Predictions of a model fitted to DFT for materials that may not exist (not first-principles results):

ML-HSE06 run on GeO2(0 0 1) surface [P2_1/c], from the bulk band edges finished: valence band maximum below the vacuum level = 9.47 eV